Surrogate-model predictions

cubic ZrO$_{2}$(111) on SrMg$_{2}$N$_{2}$(0001)
functional: ML-predicted r2SCAN+rVV10
ideal work of separation (W$_{sep}$): 1.82 J m-2

P-3m1 Li2CeP2(10-11) on Fm-3m MgO(100)
functional: ML-predicted r2SCAN+rVV10
ideal work of separation (W$_{sep}$): 0.56 J m-2

Pnma SnSe(100) on Pn-3m Ag2O(110)
functional: ML-predicted r2SCAN+rVV10
ideal work of separation (W$_{sep}$): 1.22 J m-2

Ag2BaSnSe4(001) [I222] covered by Au(110) [Fm-3m]
functional: ML-predicted r2SCAN+rVV10
remark: this method failed a lab check: work of separation
ideal work of separation (W$_{sep}$): 1.01 J m-2

YIr$_{2}$(111) on WSi$_{2}$(110)
functional: ML-predicted r2SCAN+rVV10
ideal work of separation (W$_{sep}$): 3.93 J m-2

Ta$_{2}$Ni(211) on NiGe(101)
functional: ML-predicted r2SCAN+rVV10
ideal work of separation (W$_{sep}$): 4.47 J m-2

Ca(100) on SrO$_{2}$(001)
functional: ML-predicted r2SCAN+rVV10
remark: this method failed a lab check: work of separation
ideal work of separation (W$_{sep}$): 5.99 J m-2

TiN(100) on wurtzite CuI(10$\bar{1}$0)
functional: ML-predicted r2SCAN+rVV10
remark: this method failed a lab check: work of separation
ideal work of separation (W$_{sep}$): 0.58 J m-2

Na$_{2}$PtO$_{2}$(011) on Cu$_{2}$ZnSiS$_{4}$(110)
functional: ML-predicted r2SCAN+rVV10
ideal work of separation (W$_{sep}$): 0.52 J m-2

TaN(10$\bar{1}$0) (P$\bar{6}$2m) on ZrPtGe(001)
functional: ML-predicted r2SCAN+rVV10
ideal work of separation (W$_{sep}$): 3.4 J m-2

InP(110) on Rh$_{2}$S$_{3}$(001)
functional: ML-predicted r2SCAN+rVV10
ideal work of separation (W$_{sep}$): 1.51 J m-2

Ti$_{3}$B$_{4}$(001) on Nb(110)
functional: ML-predicted r2SCAN+rVV10
ideal work of separation (W$_{sep}$): 3.52 J m-2

TiH$_{2}$(101) on ErMg(111)
functional: ML-predicted r2SCAN+rVV10
ideal work of separation (W$_{sep}$): 2.13 J m-2

Cu(111) deposited on La-terminated La$_{2}$SiO$_{5}$(010)
functional: ML-predicted r2SCAN+rVV10
remark: this method failed a lab check: a work of adhesion's change between two substrates
separation work: 0.95 J m-2

Immm Nb3B4(101) on P2/c ScTaO4(110)
functional: ML-predicted r2SCAN+rVV10
remark: this method failed a lab check: work of separation
ideal work of separation (W$_{sep}$): 1.83 J m-2

PrOBr(001) on CaTe(100)
functional: ML-predicted r2SCAN+rVV10
ideal work of separation (W$_{sep}$): 0.22 J m-2